Surrogate-model predictions

Q: What does estimated HSE06 give for S substituting for O and a single Be atom replacing Hf side by side in m-HfO2 (remark: shallow levels aren't counted)?
A: The transition level below conduction band (+4/+2) is 4.11 eV.

Task: estimate the ML-estimated HSE06 result for C on Si's site next to interstitial Cu in 4H-SiC.
Answer: E_B (neutral) 1.55 eV